Compound, Method, Remark, Electron barrier [eV]
"PtSn2 on Si(110), with segregated Ge", ML-r²SCAN with HSE06 band edges, this method failed a lab check, 0.6
MoB contact on AlN (0001), ML-r²SCAN with HSE06 band edges, this method failed a lab check, 2.8
OsB2 on AlGaAs2(001), ML-r²SCAN with HSE06 band edges, this method failed a lab check, 0.8
TiNi2Ga on CdTe(001), ML-r²SCAN with HSE06 band edges, this method failed a lab check, 0.3
TaCr2 on Cd2SeTe(001), ML-r²SCAN with HSE06 band edges, this method failed a lab check, 0.1
W₂B contact on SiGe (001), ML-r²SCAN with HSE06 band edges, this method failed a lab check, 0.6
RhAs on AlN(0001), ML-r²SCAN with HSE06 band edges, this method failed a lab check, 2.4
GdSi₂ contact on GaN (101̄0), ML-r²SCAN with HSE06 band edges, this method failed a lab check; 4f levels left out, 0.9
WIr contact on Si (111), ML-r²SCAN with HSE06 band edges, this method failed a lab check, 0.6
NiP₃ contact on c-BN (001), ML-r²SCAN with HSE06 band edges, this method failed a lab check, 3.1
WIr₃ contact on GaN (0001̄), ML-r²SCAN with HSE06 band edges, this method failed a lab check, 1.4
"Lu contact on Si (110), with Sb segregated at the interface", ML-r²SCAN with HSE06 band edges, this method failed a lab check, 0.3
Ag₃Sb contact on ZnO (101̄0), ML-r²SCAN with HSE06 band edges, this method failed a lab check, 0.2
"WB₂ contact on Si (111), with Er segregated at the interface", ML-r²SCAN with HSE06 band edges, this method failed a lab check; 4f levels left out, 0.4
Rh₃Se₈ contact on CdZnTe₂ (110), ML-r²SCAN with HSE06 band edges, this method failed a lab check, 0.9
TiSb₂ contact on ZnO (101̄0), ML-r²SCAN with HSE06 band edges, this method failed a lab check, -0.4
ScSb on 3C-SiC(110), ML-r²SCAN with HSE06 band edges, this method failed a lab check, 0.5
ZrNi3 on GaSb(110), ML-r²SCAN with HSE06 band edges, this method failed a lab check, 0.3
ScPd on AlGaN2(000-1), ML-r²SCAN with HSE06 band edges, this method failed a lab check, 1.5
ScB₁₂ contact on O-terminated diamond (111), ML-r²SCAN with HSE06 band edges, this method failed a lab check, 3.2
LaNi₃ contact on GaN (101̄0), ML-r²SCAN with HSE06 band edges, this method failed a lab check, 1.1
Ni₃Si contact on O-terminated diamond (001), ML-r²SCAN with HSE06 band edges, this method failed a lab check, 3.3
PdSn₃ contact on ZnO (0001̄), ML-r²SCAN with HSE06 band edges, this method failed a lab check, 0.3
NbN contact on GaN (0001̄), ML-r²SCAN with HSE06 band edges, this method failed a lab check, 0.9
Ni₃Sn₄ contact on AlN (101̄0), ML-r²SCAN with HSE06 band edges, this method failed a lab check, 2.9
ErSi contact on AlN (101̄0), ML-r²SCAN with HSE06 band edges, this method failed a lab check; 4f levels left out, 2.5
Nb₅Si₃ contact on GaAs (001), ML-r²SCAN with HSE06 band edges, this method failed a lab check, 0.6
Ti₃Ga contact on O-terminated diamond (110), ML-r²SCAN with HSE06 band edges, this method failed a lab check, 3.0
VAu₂ contact on β-Ga₂O₃ (001), ML-r²SCAN with HSE06 band edges, this method failed a lab check, 0.4
TiFe contact on Ge (001), ML-r²SCAN with HSE06 band edges, this method failed a lab check, 0.4
ZrGa₂ contact on Ge (111), ML-r²SCAN with HSE06 band edges, this method failed a lab check, 0.4
HfH₂ contact on Si (111), ML-r²SCAN with HSE06 band edges, this method failed a lab check, 0.3